According to ML-r2SCAN, Ca2Ni7 in R-3m has a predicted electronic band gap of 0.0 eV.
At the ML-r2SCAN level, the silver manganese sodium sulfide Ag2MnNaS4 in P-1 shows a bulk modulus B of 30 GPa.
At the ML-r2SCAN level, Rb2NaNb3Se6 in Cm shows a bulk modulus B of 58 GPa.
According to ML-r2SCAN, the lanthanum silver selenide La5AgSe8 in I-4 has an average lattice thermal conductivity κL at 300 K without isotope scattering (Boltzmann transport equation, r2SCAN) of 0.9 W/(m K).
According to ML-HSE06, melt-quenched amorphous Si0.8Al0.2O1.9 (remark: a learned potential made the glass) has a predicted bandgap energy with band tails included of 6.1 eV.
According to ML-r2SCAN, a neutral Au vacancy in LaAu2Si2 in I4/mmm (Au-rich) has an energy of formation of 0.9 eV.
According to an ML model of a dielectric-dependent hybrid+SOC, the La0.5Y0.5Al0.5In0.5O3–BaTiO3 heterointerface grown on SrZr0.75Sn0.25O3(001) (remark: this method failed a lab check) has a conduction band offset ΔEc (positive if lower in La0.5Y0.5Al0.5In0.5O3) of -2.4 eV.
According to ML-HSE06, Bi2Hf25Zr13Ge12O104 in I-4 has a predicted electronic band gap of 2.3 eV.